Neural-network predictions for materials that may not exist (not simulated directly)

When Na(110) [Im-3m] on top of ThN(110) [Fm-3m], lattice match 2 is calculated with ML-r2SCAN+rVV10, the contact potential difference V_CPD is 0.15 eV. When TaRu(101) [P4/mmm] on top of WC(10-10) [P-6m2], lattice match 3 is calculated with ML-r2SCAN+rVV10, the contact potential difference V_CPD is -0.79 eV. When Ti5Si3(0001) [P63/mcm] on top of MgCu2(111) [Fd-3m] is calculated with ML-r2SCAN+rVV10, the contact potential difference V_CPD is -1.12 eV. We ran ML-r2SCAN+rVV10 on HfTe2(0001) [P-3m1] on top of PdTe2(0001) [P-3m1] and found that its contact potential difference V_CPD is 0.06 eV. When Y2C(10-14) [R-3m] on top of Hf5Ge3(10-10) [P63/mcm] is calculated with ML-r2SCAN+rVV10, the contact potential difference V_CPD is -1.03 eV. When Th(111) [Fm-3m] on top of CuAl2(101) [I4/mcm] is calculated with ML-r2SCAN+rVV10, the contact potential difference V_CPD is -1.00 eV. We ran ML-r2SCAN+rVV10 on YGa2(0001) [P6/mmm] on top of NiSi(001) [Pnma], lattice match 3 and found that its contact potential difference V_CPD is -0.89 eV. When TiB2(0001) [P6/mmm] on top of YSi2(10-10) [P6/mmm] is calculated with ML-r2SCAN+rVV10, the contact potential difference V_CPD is 0.59 eV. We ran ML-r2SCAN+rVV10 on Pd2B(010) [Pnnm] on top of TbAs(100) [Fm-3m] and found that its contact potential difference V_CPD is 0.61 eV. When Pmmn RuB2(110) on Fm-3m Rh2P(110), fit 3 is calculated with ML-r2SCAN+rVV10, the contact potential difference V_CPD is 0.47 eV. When P42/mnm TaO2(100) on Fd-3m YNi2(111) is calculated with ML-r2SCAN+rVV10, the contact potential difference V_CPD is 1.29 eV. When Pbcn W2C(010) on Pm-3m Cu3Au(111) is calculated with ML-r2SCAN+rVV10, the contact potential difference V_CPD is -0.28 eV. When Im-3m Li(100) on Pnma Pt3Ge2(001), fit 2 is calculated with ML-r2SCAN+rVV10, the contact potential difference V_CPD is -1.94 eV. When CoSn2(101) [I4/mcm] on top of HfN(100) [Fm-3m] is calculated with ML-r2SCAN+rVV10, the contact potential difference V_CPD is 2.24 eV. When P63/mmc Mg(0001) on Fm-3m TiN(100) is calculated with ML-r2SCAN+rVV10, the contact potential difference V_CPD is 1.09 eV. We ran ML-r2SCAN+rVV10 on LaTe(100) [Fm-3m] on top of C(0001) [P63/mmc] and found that its contact potential difference V_CPD is -1.54 eV.